# Values estimated by a neural network

At the ML-DFT-r2SCAN level, GeHf₆Te₂ (P6̄2m) shows an RMS Fermi velocity of 2.4 ×10⁵ m/s.

According to ML-r2SCAN+rVV10, AlSiTe₂ (Pm) has a Debye temperature from the mean phonon frequency of 353 K.

According to ML-DFT-r2SCAN, Pd₂PtSc₂ (P4/mmm) has a bulk/shear modulus ratio of 3.4.

At the ML-DFT-r2SCAN level, a (311̄)-oriented C₃Mo₂Zr₂ surface (C2/m) shows a mean in-plane tensile surface stress of 2.6 N/m.

According to ML-r2SCAN+rVV10 and r2SCAN, N₂O₂P₂Sn (P1̄) has a hole polaron stabilization energy of 162 meV.

At the ML-DFT-r2SCAN level, FSSi₂ (R3̄m) shows an RMS Fermi velocity of 6.8 ×10⁵ m/s.

At the ML-r2SCAN+rVV10 level, the orthorhombic LaRh(010)/fcc Cu(110) interface, lattice match 4 shows a contact potential difference Φ(film) − Φ(substrate) of -1.7 eV.

At the ML-r2SCAN+U and HSE06 level, Ba₂CoO₈V₂ (P2₁/c) shows a band strength A of the most intense IR absorption of 1911 km/mol.